Estimates for ideal, clean interfaces

Im-3m V(100) on R-3m Pt2Te3(0001); ML-estimated r2SCAN+rVV10; work of separation 1.92 J/m^2
Zr3Al3C5(0001)/Au(111); ML-estimated r2SCAN+rVV10; work of separation 2.95 J/m^2
MgPdF6(01-12)/rhombohedral InSe(0001); ML-estimated r2SCAN+rVV10; work of separation 0.35 J/m^2
CdCN2(01-12)/Ag2O3(010); ML-estimated r2SCAN+rVV10; work of separation 1.67 J/m^2
Ce(111) bonded to NbB(111); ML-estimated r2SCAN+rVV10 (remark: this method has passed no lab check, and failed one on pairs that react); work of separation 3.44 J/m^2
Mo3Si(100)/NiGe(001); ML-estimated r2SCAN+rVV10; work of separation 3.48 J/m^2
BiInO3(010)/Ag3PO4(110); ML-estimated r2SCAN+rVV10; work of separation 1.05 J/m^2
P-3m1 PtSe2(0001) on F-43m BeSe(111)A; ML-estimated r2SCAN+rVV10 (remark: this method failed a lab check: work of separation); work of separation 0.49 J/m^2
TaMoN(001)/PbSe(100); ML-estimated r2SCAN+rVV10 (remark: this method failed a lab check: work of separation); work of separation 1.34 J/m^2
Rh(111) on CaZrO3(001) (orthorhombic perovskite structure); ML-estimated r2SCAN+rVV10 (remark: this method failed a lab check: a work of adhesion's change between two substrates); work of separation 1.58 J/m^2
R-3m KPrTe2(10-14) on F-43m BP(110); ML-estimated r2SCAN+rVV10; work of separation 0.76 J/m^2
Pm-3m CsBr(100) on F-43m GaSb(100); ML-estimated r2SCAN+rVV10; work of separation 0.63 J/m^2